compound, symmetry, functional, reflectance at 550 nm [%]
Pd4ZnNb, No. 12, ML-r²SCAN, 56.3
Sn3AsTe2, C2/c, ML-r²SCAN+rVV10, 73.3
SrMg2ZnCuTe6, P23, ML-r²SCAN+rVV10, 20.2
ScIr2Sn2, No. 59, ML-r²SCAN, 45.9